A fitted model's guesses for materials that may not exist (not simulated directly)

Compound & Method & Remark & Static dielectric constant \\
\hline
non-crystalline Si$_{20.6}$P$_{6.6}$B$_6$O$_{66.8}$ & ML-DFT-r2SCAN & a learned potential made the glass & 3.9 \\
amorphous lanthanum aluminum oxynitride (Al/(La+Al) = 0.4, N/(N+O) = 0.08) & ML-DFT-r2SCAN & a learned potential made the glass & 20 \\
non-crystalline Ge$_{18.2}$Al$_{9.1}$La$_{9.1}$O$_{63.6}$ & ML-DFT-r2SCAN & a learned potential made the glass & 12 \\
non-crystalline Si$_{29.6}$Ca$_{6.8}$Y$_{5.9}$O$_{23.7}$N$_{34.1}$ & ML-DFT-r2SCAN & a learned potential made the glass & 11 \\
non-crystalline Sn$_{23.9}$Al$_{8.1}$In$_{3.2}$O$_{64.8}$ & ML-DFT-r2SCAN & a learned potential made the glass & 14 \\
non-crystalline titanium-silicon-boron-hydrogen (22 at.% Ti, 28 at.% Si, 7 at.% B and 43 at.% H, mass density 2.054 g cm⁻³) & ML-DFT-r2SCAN & a learned potential made the glass & 16 \\
non-crystalline Ta$_{20.4}$Zr$_{9.6}$O$_{70.1}$ & ML-DFT-r2SCAN & a learned potential made the glass & 20 \\
non-crystalline Ta$_{19.2}$Hf$_{14.5}$O$_{44.4}$N$_{21.9}$ & ML-DFT-r2SCAN & a learned potential made the glass & 24 \\
amorphous Si51Ge49 oxynitride with 9% N & ML-DFT-r2SCAN & a learned potential made the glass & 5.1 \\
non-crystalline Ge$_{30.2}$Al$_{3.7}$O$_{66}$ & ML-DFT-r2SCAN & a learned potential made the glass & 5.9 \\
non-crystalline Hf$_{13.4}$Y$_{11.4}$La$_{7.9}$Al$_{6.7}$O$_{50.3}$N$_{10.3}$ & ML-DFT-r2SCAN & a learned potential made the glass & 20 \\
non-crystalline IGZO (Ga:Zn:In = 79:15:6) & ML-DFT-r2SCAN & a learned potential made the glass & 12 \\